## Mn₃Ag₂OF₉ [C2/m]
ML-r2SCAN+U results
vibrational free energy (1000 K): -320 meV/atom

## BeAl₂Se₄ [P2₁/c]
ML-DFT-r2SCAN results
vibrational free energy (1000 K): -333 meV/atom

## RaNbSbO6 [P-31c]
ML-DFT-r2SCAN results
vibrational free energy (1000 K): -246 meV/atom

## RbPa(SbO₄)₂ [C2/c]
ML-DFT-r2SCAN results
vibrational free energy (1000 K): -249 meV/atom

## Ac(OH)₂Cl [P2₁/m]
ML-DFT-r2SCAN results
vibrational free energy (1000 K): -162 meV/atom

## Mg₄Al₂O₉ [P-3c1]
ML-DFT-r2SCAN results
vibrational free energy (1000 K): -139 meV/atom

## BaAgBiTe₃ [P2₁/m]
ML-DFT-r2SCAN results
vibrational free energy (1000 K): -577 meV/atom

## LaZrGe₂ [P2₁/m]
ML-DFT-r2SCAN results
vibrational free energy (1000 K): -419 meV/atom

## Ba₃Rh₂O₆ [R-3c]
ML-DFT-r2SCAN results
vibrational free energy (1000 K): -292 meV/atom

## Re₂O₅(SO₄)₂ [Pba2]
ML-r2SCAN+rVV10 results
vibrational free energy (1000 K): -173 meV/atom

## MgZn₁₃ [Fm-3c]
ML-DFT-r2SCAN results
vibrational free energy (1000 K): -440 meV/atom

## Ta₄Cu₈SnO₁₉ [P-1]
ML-r2SCAN+U results
vibrational free energy (1000 K): -238 meV/atom

## CaZn₂TeO₆ [C2/c]
ML-DFT-r2SCAN results
vibrational free energy (1000 K): -221 meV/atom

## TlAgZrSe₃ [P2₁/m]
ML-r2SCAN+rVV10 results
vibrational free energy (1000 K): -516 meV/atom

## SrCa2N2 [P-3m1]
ML-DFT-r2SCAN results
vibrational free energy (1000 K): -315 meV/atom

## ZnSb₂Se₄ [R-3m]
ML-r2SCAN+rVV10 results
vibrational free energy (1000 K): -504 meV/atom

## Zn₂NbO₃N [Cmc2₁]
ML-DFT-r2SCAN results
vibrational free energy (1000 K): -233 meV/atom

## Ba2NpO3N [Pnma]
ML-DFT-r2SCAN results
vibrational free energy (1000 K): -343 meV/atom

## Ca₇Cl₂O₁₂ [P-6]
ML-DFT-r2SCAN results
vibrational free energy (1000 K): -229 meV/atom

## platinum diarsenide [C2/m]
ML-DFT-r2SCAN results
vibrational free energy (1000 K): -368 meV/atom

## Rb₂Nb₃In₅BrCl₁₃ [P1]
ML-r2SCAN+rVV10 results
vibrational free energy (1000 K): -479 meV/atom

## Ra3Sr9Bi2B6Se24 [P1]
ML-r2SCAN+rVV10 results
vibrational free energy (1000 K): -443 meV/atom

## Sr3Zr2TiO9 [P-3m1]
ML-DFT-r2SCAN results
vibrational free energy (1000 K): -272 meV/atom

## ScNbO4 [P2/c]
ML-DFT-r2SCAN results
vibrational free energy (1000 K): -189 meV/atom